1. In0.9375Ga0.0625As0.5625Sb0.4375/In0.375Al0.625Sb on GaSb(001): ML-HSE06+SOC (remark: this method failed a lab check) barrier height for holes going from In<sub>0.9375</sub>Ga<sub>0.0625</sub>As<sub>0.5625</sub>Sb<sub>0.4375</sub> to In<sub>0.375</sub>Al<sub>0.625</sub>Sb -0.05 eV
2. Ga<sub>0.875</sub>Al<sub>0.125</sub>N/Ga<sub>0.75</sub>In<sub>0.25</sub>N interface grown on ZnO(10−10): ML-HSE06+SOC (remark: this method failed a lab check) barrier height for holes going from Al<sub>0.125</sub>Ga<sub>0.875</sub>N to In<sub>0.25</sub>Ga<sub>0.75</sub>N -0.25 eV
3. Ga<sub>0.8125</sub>Al<sub>0.1875</sub>Sb/In<sub>0.0625</sub>Al<sub>0.625</sub>Ga<sub>0.3125</sub>Sb interface grown on InAs(110): ML-HSE06+SOC (remark: this method failed a lab check) barrier height for holes going from Al<sub>0.1875</sub>Ga<sub>0.8125</sub>Sb to In<sub>0.0625</sub>Al<sub>0.625</sub>Ga<sub>0.3125</sub>Sb 0.15 eV
4. GaSb/In<sub>0.8125</sub>Al<sub>0.1875</sub>As<sub>0.125</sub>P<sub>0.5625</sub>Sb<sub>0.3125</sub> interface grown on GaSb(110): ML-HSE06+SOC (remark: this method failed a lab check) barrier height for holes going from GaSb to In<sub>0.8125</sub>Al<sub>0.1875</sub>As<sub>0.125</sub>P<sub>0.5625</sub>Sb<sub>0.3125</sub> 0.53 eV
5. Al<sub>0.8125</sub>In<sub>0.1875</sub>As/Al<sub>0.0625</sub>In<sub>0.9375</sub>P interface grown on InAs(001): ML-HSE06+SOC (remark: this method failed a lab check) barrier height for holes going from In<sub>0.1875</sub>Al<sub>0.8125</sub>As to In<sub>0.9375</sub>Al<sub>0.0625</sub>P 0.12 eV
6. GaSb<sub>0.125</sub>As<sub>0.875</sub>/CdSe<sub>0.375</sub>S<sub>0.625</sub> interface grown on InP(001): ML-HSE06+SOC (remark: this method failed a lab check) barrier height for holes going from GaAs<sub>0.875</sub>Sb<sub>0.125</sub> to CdS<sub>0.625</sub>Se<sub>0.375</sub> 1.31 eV
7. CdSe<sub>0.8125</sub>S<sub>0.1875</sub>/Ga<sub>0.25</sub>Al<sub>0.75</sub>Sb interface grown on GaSb(001): ML-HSE06+SOC (remark: this method failed a lab check) barrier height for holes going from CdS<sub>0.1875</sub>Se<sub>0.8125</sub> to Al<sub>0.75</sub>Ga<sub>0.25</sub>Sb -1.29 eV
8. Ga<sub>0.125</sub>In<sub>0.875</sub>As/In<sub>0.5</sub>Al<sub>0.5</sub>As<sub>0.4375</sub>Sb<sub>0.5625</sub> interface grown on GaSb(001): ML-HSE06+SOC (remark: this method failed a lab check) barrier height for holes going from In<sub>0.875</sub>Ga<sub>0.125</sub>As to In<sub>0.5</sub>Al<sub>0.5</sub>As<sub>0.4375</sub>Sb<sub>0.5625</sub> -0.14 eV
9. Ga<sub>0.8125</sub>Al<sub>0.1875</sub>As/MgS<sub>0.75</sub>Se<sub>0.125</sub>Te<sub>0.125</sub> interface grown on InP(110): ML-HSE06+SOC (remark: this method failed a lab check) barrier height for holes going from Al<sub>0.1875</sub>Ga<sub>0.8125</sub>As to MgS<sub>0.75</sub>Se<sub>0.125</sub>Te<sub>0.125</sub> 1.56 eV
10. AlSb<sub>0.625</sub>As<sub>0.375</sub>/Al<sub>0.0625</sub>In<sub>0.9375</sub>As interface grown on InP(001): ML-HSE06+SOC (remark: this method failed a lab check) barrier height for holes going from AlAs<sub>0.375</sub>Sb<sub>0.625</sub> to In<sub>0.9375</sub>Al<sub>0.0625</sub>As 0.05 eV
11. Al<sub>0.375</sub>In<sub>0.625</sub>As/Al<sub>0.875</sub>In<sub>0.125</sub>Sb interface grown on GaSb(001): ML-HSE06+SOC (remark: this method failed a lab check) barrier height for holes going from In<sub>0.625</sub>Al<sub>0.375</sub>As to In<sub>0.125</sub>Al<sub>0.875</sub>Sb -0.38 eV
12. In<sub>0.375</sub>Ga<sub>0.625</sub>As<sub>0.375</sub>P<sub>0.625</sub>/In<sub>0.3125</sub>Al<sub>0.4375</sub>Ga<sub>0.25</sub>As<sub>0.3125</sub>P<sub>0.6875</sub> interface grown on GaAs(001): ML-HSE06+SOC (remark: this method failed a lab check) barrier height for holes going from In<sub>0.375</sub>Ga<sub>0.625</sub>As<sub>0.375</sub>P<sub>0.625</sub> to In<sub>0.3125</sub>Al<sub>0.4375</sub>Ga<sub>0.25</sub>As<sub>0.3125</sub>P<sub>0.6875</sub> 0.29 eV
13. AlAs/AlP<sub>0.25</sub>As<sub>0.75</sub> interface grown on AlAs<sub>0.875</sub>Sb<sub>0.125</sub>(110): ML-HSE06+SOC (remark: this method failed a lab check) barrier height for holes going from AlAs to AlAs<sub>0.75</sub>P<sub>0.25</sub> 0.06 eV
14. GaSb<sub>0.625</sub>P<sub>0.375</sub>/Al<sub>0.5625</sub>In<sub>0.4375</sub>As interface grown on InP(001): ML-HSE06+SOC (remark: this method failed a lab check) barrier height for holes going from GaP<sub>0.375</sub>Sb<sub>0.625</sub> to In<sub>0.4375</sub>Al<sub>0.5625</sub>As 0.71 eV
15. GaAs/GaAs on In0.6875Al0.3125P(110): ML-HSE06+SOC (remark: this method failed a lab check) barrier height for holes going from the first layer to the second layer 0.00 eV
16. Al<sub>0.5625</sub>Ga<sub>0.4375</sub>As<sub>0.375</sub>Sb<sub>0.625</sub>/In<sub>0.5</sub>Al<sub>0.5</sub>As<sub>0.875</sub>Sb<sub>0.125</sub> interface grown on ZnTe(001): ML-HSE06+SOC (remark: this method failed a lab check) barrier height for holes going from Al<sub>0.5625</sub>Ga<sub>0.4375</sub>As<sub>0.375</sub>Sb<sub>0.625</sub> to In<sub>0.5</sub>Al<sub>0.5</sub>As<sub>0.875</sub>Sb<sub>0.125</sub> 0.31 eV
17. AlSb<sub>0.875</sub>As<sub>0.125</sub>/ZnSe interface grown on Ge(110): ML-HSE06+SOC (remark: this method failed a lab check) barrier height for holes going from AlAs<sub>0.125</sub>Sb<sub>0.875</sub> to ZnSe 1.72 eV
18. Ga<sub>0.625</sub>In<sub>0.375</sub>As/MgS interface grown on In<sub>0.625</sub>Ga<sub>0.375</sub>P(110): ML-HSE06+SOC (remark: this method failed a lab check) barrier height for holes going from In<sub>0.375</sub>Ga<sub>0.625</sub>As to MgS 2.54 eV
19. In<sub>0.3125</sub>Ga<sub>0.6875</sub>As<sub>0.75</sub>Sb<sub>0.25</sub>/Al<sub>0.375</sub>Ga<sub>0.625</sub>As<sub>0.0625</sub>Sb<sub>0.9375</sub> interface grown on InAs<sub>0.5</sub>P<sub>0.5</sub>(001): ML-HSE06+SOC (remark: this method failed a lab check) barrier height for holes going from In<sub>0.3125</sub>Ga<sub>0.6875</sub>As<sub>0.75</sub>Sb<sub>0.25</sub> to Al<sub>0.375</sub>Ga<sub>0.625</sub>As<sub>0.0625</sub>Sb<sub>0.9375</sub> -0.23 eV
20. In<sub>0.375</sub>Al<sub>0.625</sub>As<sub>0.125</sub>P<sub>0.875</sub>/AlAs interface grown on InP(001): ML-HSE06+SOC (remark: this method failed a lab check) barrier height for holes going from In<sub>0.375</sub>Al<sub>0.625</sub>As<sub>0.125</sub>P<sub>0.875</sub> to AlAs -0.12 eV
21. Ga<sub>0.75</sub>In<sub>0.25</sub>N/Al<sub>0.75</sub>In<sub>0.25</sub>N interface grown on AlN(0001): ML-HSE06+SOC (remark: this method failed a lab check) barrier height for holes going from In<sub>0.25</sub>Ga<sub>0.75</sub>N to In<sub>0.25</sub>Al<sub>0.75</sub>N 0.48 eV
22. Ga<sub>0.625</sub>In<sub>0.375</sub>As/Al<sub>0.375</sub>Ga<sub>0.625</sub>As<sub>0.875</sub>P<sub>0.125</sub> interface grown on InAs(110): ML-HSE06+SOC (remark: this method failed a lab check) barrier height for holes going from In<sub>0.375</sub>Ga<sub>0.625</sub>As to Al<sub>0.375</sub>Ga<sub>0.625</sub>As<sub>0.875</sub>P<sub>0.125</sub> 0.08 eV
23. GaAs/Al<sub>0.8125</sub>Ga<sub>0.1875</sub>As<sub>0.75</sub>Sb<sub>0.25</sub> interface grown on GaAs<sub>0.375</sub>P<sub>0.625</sub>(110): ML-HSE06+SOC (remark: this method failed a lab check) barrier height for holes going from GaAs to Al<sub>0.8125</sub>Ga<sub>0.1875</sub>As<sub>0.75</sub>Sb<sub>0.25</sub> -0.03 eV
24. InP<sub>0.375</sub>As<sub>0.625</sub>/CdSe interface grown on InP(001): ML-HSE06+SOC (remark: this method failed a lab check) barrier height for holes going from InAs<sub>0.625</sub>P<sub>0.375</sub> to CdSe 0.64 eV